At the ML-HSE level, HgAl$_{2}$Se$_{2}$ [R-3m] shows a high-frequency dielectric constant of 6.48.
According to ML-r²SCAN, CsGeS$_{3}$ [P-1] has an optical dielectric constant calculated with r2SCAN of 4.11.
At the ML-r2SCAN+U and HSE06 level, potassium vanadyl phosphate (KVO(PO$_{4}$)) [P2$_{1}$2$_{1}$2$_{1}$] shows a high-frequency dielectric constant of 2.57.
At the ML-r²SCAN level, Sr$_{3}$Ac$_{2}$N$_{4}$ [Pnna] shows a high-frequency dielectric constant of 6.75.
According to ML-HSE, InV$_{3}$O$_{8}$ [P1] has a high-frequency dielectric constant of 4.96.
At the ML-r2SCAN and r2SCAN+rVV10 level, Bi$_{2}$NiSiS$_{6}$ [P-1] shows a high-frequency dielectric constant of 9.5.
At the ML-HSE level, PtSc$_{2}$ZrO$_{6}$ [C2/m] shows a high-frequency dielectric constant of 4.88.
At the ML-HSE level, Ga$_{5}$As$_{3}$S$_{3}$ [Pmm2] shows a high-frequency dielectric constant of 7.50.
According to ML-r²SCAN, RhSbSe [P2$_{1}$3] has a high-frequency dielectric constant of 20.0.
At the ML-HSE level, Ba3TeO6 [P21/c] shows a high-frequency dielectric constant of 3.54.
At the ML-r2SCAN and r2SCAN+rVV10 level, NaGdTe$_{2}$ [R-3m] shows a high-frequency dielectric constant of 6.81.
According to ML-HSE, LiGaCl3 [Pnma] has a high-frequency dielectric constant of 3.08.